Crystal & Symmetry & Case & Theory & Remark & Result \\
\hline
amorphous 86.4SiO2-13.6Ta2O5 (mol%) & - & - & an ML model of a learned potential & - & mass density ρm 3.36 g/cm³ \\
Sr2SF2 & R-3m & - & ML-HSE06+D3 & - & predicted electronic band gap 4.58 eV \\
YZnSi & P-6m2 & - & ML-DFT (r2SCAN) & - & shear modulus 73 GPa \\
LiScO2 (lithium scandate) & #160 & - & ML-HSE06+D3 & - & electronic dielectric constant 3.55 \\
K2Te2 & Pbam & - & ML-DFT (r2SCAN) & - & predicted electronic band gap 1.04 eV \\
Ba6Ca2YO9 & #162 & - & ML-r²SCAN+rVV10 & - & bulk modulus B0 89 GPa \\
Eu(BH4)2 (europium(II) borohydride) & #60 & - & ML-DFT (r2SCAN) & - & shear modulus 9.9 GPa \\
anti-bixbyite magnesium phosphide & - & P interstitial & ML-DD-RSH-CAM & further charges may be stable & acceptor ionization energy (−/0) 1.65 eV \\
Sr2Ge (distrontium germanide) & #62 & (001) surface plane, from the bulk band edges & ML-hybrid DFT (HSE06) & - & valence band maximum below the vacuum level 2.52 eV \\
Zr4Pt3 & R-3m & - & ML-DFT (r2SCAN) & - & plasma frequency 3.45 eV \\
SrHTeO4·H2O & #61 & - & ML-DFT (r2SCAN) & - & CBM effective mass 1.27 m0 \\
cubic SrZrO3 (100) covered by Ca2Nb2O7 (110), lattice match 4 & - & - & ML-r²SCAN+rVV10 & this method failed a lab check & work of separation 1.53 J/m^2 \\
BaCa2GaO4F & #3 & - & ML-hybrid DFT (HSE06) & - & electronic dielectric constant 3.25 \\
Ca4N2S & Cmcm & - & ML-DFT (r2SCAN) & - & εs 19.9 \\
C6H12CuN2O8 & Fdd2 & - & ML-hybrid DFT (HSE06) & - & predicted electronic band gap 4.33 eV \\
CdSTe (31.25% Te)/CdS heterojunction, (001) orientation, at the in-plane lattice constant of GaSb & - & - & ML-HSE06+SOC & this method failed a lab check & barrier height for holes going from CdS0.6875Te0.3125 to CdS 0.62 eV \\